Properties predicted by machine learning for real and hypothetical materials:

formula & symmetry & system & method & remark & result \\
\hline
Li$_{2}$VO$_{2}$(AsO$_{4}$) & P$\bar{4}$, tetragonal & As$_{\mathrm{V}}$, defect formation energy minimized over growth conditions & ML-r2SCAN with HSE06 band edges & further charges may be stable & formation energy with Fermi level in mid gap 0.3 eV \\
BaPdS2 & Cmcm & Sr on Pd's site, in the growth that favours it most & ML-r2SCAN+rVV10 with HSE06 band edges & further charges may be stable & formation energy with Fermi level in mid gap 1.5 eV \\
HfS$_{2}$ & P$\bar{3}$m1, trigonal & Ga$_{\mathrm{Hf}}$, defect formation energy minimized over growth conditions & ML-r2SCAN+rVV10 with HSE06 band edges & further charges may be stable & formation energy with Fermi level in mid gap 1.1 eV \\
Tl$_{2}$Cr$_{3}$O$_{12}$ & Pbcn, orthorhombic & V$_{\mathrm{O}}$, defect formation energy minimized over growth conditions & ML-r2SCAN with HSE06 band edges & further charges may be stable & formation energy with Fermi level in mid gap 0.6 eV \\
ordered In$_{1.5}$Ga$_{0.5}$O$_{3}$ & R$\bar{3}$, rhombohedral & Hg$_{\mathrm{In}}$, defect formation energy minimized over growth conditions & ML-r2SCAN with HSE06 band edges & further charges may be stable & formation energy with Fermi level in mid gap 2.3 eV \\
MgHg$_{2}$ZnSe$_{4}$ & R3, rhombohedral & Al$_{\mathrm{Zn}}$ & an ML model of the study of a defect (r2SCAN+rVV10, against HSE06's band edges, with one trapped carrier's self-interaction removed) & further charges may be stable & defect's formation energy in mid-gap, under the growth that favours it -0.4 eV \\
AgAlSnS$_{4}$ & I$\bar{4}$, tetragonal & Mg$_{\mathrm{Al}}$ & an ML model of the study of a defect (r2SCAN, against HSE06's band edges, with one trapped carrier's self-interaction removed) & further charges may be stable & defect's formation energy in mid-gap, under the growth that favours it 0.6 eV \\
Bi$_{6}$ZrO$_{8}$(PO$_{4}$)$_{2}$ & C2, monoclinic & Fe$_{\mathrm{Zr}}$, defect formation energy minimized over growth conditions & ML-r2SCAN with HSE06 band edges & further charges may be stable & formation energy with Fermi level in mid gap -0.1 eV \\